## monoclinic Ca$_{3}$Pt$_{3}$Al$_{8}$ in C2/m, monoclinic, neutral Pt monovacancy, under platinum-rich conditions
ML-r²SCAN results
change of net moment: 0.00 μB